Q: What does ML-r2SCAN with hybrid band edges give for amorphous Sn0.8Be0.2O1.8 on 4H-SiC (remark: a learned potential made the glass; this method failed a lab check)?
A: The conduction band discontinuity ΔEc (positive if higher in Sn0.8Be0.2O1.8) is -1.80 eV.

Task: estimate the ML-r2SCAN with hybrid band edges result for 1L-MoS2 with an amorphous Ti0.7Nb0.3O2.15 overlayer (remark: a learned potential made the glass; this method failed a lab check).
Answer: conduction band discontinuity ΔEc (positive if higher in Ti0.7Nb0.3O2.15) 0.43 eV

Q: What does ML-r2SCAN with hybrid band edges give for 1L-MoTe2 with an amorphous B2Si2S7 overlayer (remark: a learned potential made the glass; this method failed a lab check)?
A: The conduction band discontinuity ΔEc (positive if higher in B2Si2S7) is 1.47 eV.

Task: estimate the ML-r2SCAN with hybrid band edges result for amorphous Mg2Y2O5 on Si (remark: a learned potential made the glass; this method failed a lab check).
Answer: conduction band discontinuity ΔEc (positive if higher in Mg2Y2O5) 1.63 eV

Q: What does ML-r2SCAN with hybrid band edges give for InAs with an amorphous Al0.9Nd0.1O0.91N0.39 overlayer (remark: a learned potential made the glass; this method failed a lab check; 4f levels left out)?
A: The conduction band discontinuity ΔEc (positive if higher in Al0.9Nd0.1O0.91N0.39) is 3.11 eV.

Task: estimate the ML-r2SCAN with hybrid band edges result for amorphous Nd1O1.09N0.27 on GaN (remark: a learned potential made the glass; this method failed a lab check; 4f levels left out).
Answer: conduction band discontinuity ΔEc (positive if higher in Nd1O1.09N0.27) 0.75 eV

Task: estimate the ML-r2SCAN with hybrid band edges result for AlGaAs2 with an amorphous Ga0.8B0.2O1.5 overlayer (remark: a learned potential made the glass; this method failed a lab check).
Answer: conduction band discontinuity ΔEc (positive if higher in Ga0.8B0.2O1.5) -0.39 eV

Q: What does ML-r2SCAN with hybrid band edges give for GaN with an amorphous Sc0.9Ge0.1O1.55 overlayer (remark: a learned potential made the glass; this method failed a lab check)?
A: The conduction band discontinuity ΔEc (positive if higher in Sc0.9Ge0.1O1.55) is 1.79 eV.